These calculated values have been blurred a little, so none is exact

- wurtzite AlN (P6₃mc), aluminum–nitrogen divacancy (V_Al–V_N): approximate HSE06 hybrid DFT (remark: v_Al can rearrange into a lower defect) association energy for EF at the CBM (> 0 is attractive) 0.92 eV
- monoclinic ZrO₂, Al–H defect pair (Al_Zr–Hᵢ): approximate HSE06 hybrid DFT (0/+) CTL above the VBM 0.68 eV
- quartz (SiO₂) (P3₂21), Mg–F defect pair (Mg_Si–Fᵢ): approximate HSE06 hybrid DFT (remark: Mg_Si–F_i(+1) can rearrange into a lower defect; the host may rearrange around Mg_Si–F_i(+1); Mg_Si–F_i(0) can rearrange into a lower defect; Mg_Si–F_i can rearrange into a lower defect) (0/+) CTL above the VBM 1.11 eV
- wurtzite GaN (P6₃mc), In–P defect pair (In_Ga–P_N): approximate HSE06 hybrid DFT (+/2+) CTL above the VBM 0.21 eV
- θ-Al2O3 (C2/m), Hf on Al's site next to a vacancy of O: approximate HSE06 hybrid DFT (remark: Hf_Al–v_O(+3) has rearranged away from the named sites) (+/3+) CTL above the VBM 2.72 eV
- zinc blende GaAs (F-43m), Cu–O defect pair (Cu_Ga–O_As): approximate HSE06 hybrid DFT association energy for (Cu_Ga–O_As)[-] from Cu_Ga[2-] + O_As[+] (> 0 is attractive) 0.93 eV
- 2H-WSe2 (P63/mmc), P on Se's site next to a vacancy of Se: approximate HSE06 hybrid DFT association energy for (P_Se–V_Se)[-] from P_Se[-] + V_Se[0] (> 0 is attractive) 0.29 eV
- 3C-SiC, As hopping between interstitial positions, q=+1, unpaired electrons: 2: approximate r2SCAN meta-GGA (remark: If the spin changes on the way, to 0 unpaired electrons, the barrier in r2SCAN could be as low as 3.18 eV; If the spin changes on the way, to 0 unpaired electrons, the barrier in HSE06 could be as low as 3.10 eV) 3D migration barrier 3.63 eV
- ZnTe (F-43m), vacancy of Zn next to a vacancy of Zn: approximate HSE06 hybrid DFT (remark: v_Zn–v_Zn can rearrange into a lower defect) association energy for (V_Zn–V_Zn)[4-] from V_Zn[2-] + V_Zn[2-] (> 0 is attractive) -1.48 eV
- wurtzite ZnO (P63mc), F on O's site next to a vacancy of Zn: approximate HSE06 hybrid DFT association energy for (F_O–V_Zn)[+] from F_O[+] + V_Zn[0] (> 0 is attractive) 0.83 eV
- diamond cubic Si (Fd-3m), Pt on Si's site next to Sn on Si's site: approximate HSE06 hybrid DFT (0/+) CTL above the VBM 0.69 eV
- zinc blende BN, Na hopping between interstitial positions, q=+1: approximate HSE06 hybrid DFT 3D migration barrier 1.87 eV